Estimates for ideal, clean interfaces

ML-estimated r²SCAN+rVV10 run on cubic TbHg(110)/hexagonal GaN(11-20) interface (remark: this method failed a lab check: work of separation) finished: work per unit area to separate the interface into two free surfaces = 2.11 J/m²
ML-estimated r²SCAN+rVV10 run on tetragonal Bi2O2Se(101)/monoclinic LuNbO4(010) interface finished: work per unit area to separate the interface into two free surfaces = 0.37 J/m²
ML-estimated r²SCAN+rVV10 run on MgTiO3(10−14) with an Ag(111) overlayer (remark: this method failed a lab check: a work of adhesion's change between two substrates) finished: reversible work per unit area to separate the interface into two free surfaces = 0.7 J/m²
ML-estimated r²SCAN+rVV10 run on cubic LaSb(100)/tetragonal AlInAs2(100) [zincblende (110)] interface (remark: this method failed a lab check: work of separation) finished: work per unit area to separate the interface into two free surfaces = 0.7 J/m²
ML-estimated r²SCAN+rVV10 run on trigonal Ac2O3(0001)/orthorhombic PbBr2(001) interface finished: work per unit area to separate the interface into two free surfaces = 0.66 J/m²
ML-estimated r²SCAN+rVV10 run on tetragonal AgTaF6(001)/t-ZrO2(100) interface finished: work per unit area to separate the interface into two free surfaces = 0.97 J/m²
ML-estimated r²SCAN+rVV10 run on hexagonal V2AlC(0001)/hexagonal YSi2(10-11) interface finished: work per unit area to separate the interface into two free surfaces = 3.7 J/m²
ML-estimated r²SCAN+rVV10 run on CrVO4-type InVO4(010)/cubic C(111) interface finished: work per unit area to separate the interface into two free surfaces = 2.65 J/m²
ML-estimated r²SCAN+rVV10 run on hexagonal CuS(0001)/tetragonal MoB(001) interface finished: work per unit area to separate the interface into two free surfaces = 2.37 J/m²
ML-estimated r²SCAN+rVV10 run on Fd-3m LaPt2(110) on R-3c LaCuO3(10-14) finished: work per unit area to separate the interface into two free surfaces = 3.94 J/m²
ML-estimated r²SCAN+rVV10 run on Pm-3m VIr3(111) on R-3 La4Ti3O12(01-12) (remark: this method failed a lab check: work of separation) finished: work per unit area to separate the interface into two free surfaces = 1.81 J/m²
ML-estimated r²SCAN+rVV10 run on orthorhombic YGe3(010)/tetragonal AlGaAs2(001) [zincblende (100)] interface (remark: this method failed a lab check: work of separation) finished: work per unit area to separate the interface into two free surfaces = 2.07 J/m²
ML-estimated r²SCAN+rVV10 run on α-GaF3(10-14)/monoclinic MgWO4(110) interface finished: work per unit area to separate the interface into two free surfaces = 1.6 J/m²
ML-estimated r²SCAN+rVV10 run on orthorhombic Ti6Ge5(011)/orthorhombic SnS(100) interface (remark: this method failed a lab check: work of separation) finished: work per unit area to separate the interface into two free surfaces = 1.74 J/m²
ML-estimated r²SCAN+rVV10 run on F-43m AlSb(111)A on Pa-3 RuTe2(111) finished: work per unit area to separate the interface into two free surfaces = 1.74 J/m²
ML-estimated r²SCAN+rVV10 run on rhombohedral Sr3P2O8(0001)/trigonal SrSb2O6(11-20) interface finished: work per unit area to separate the interface into two free surfaces = 0.85 J/m²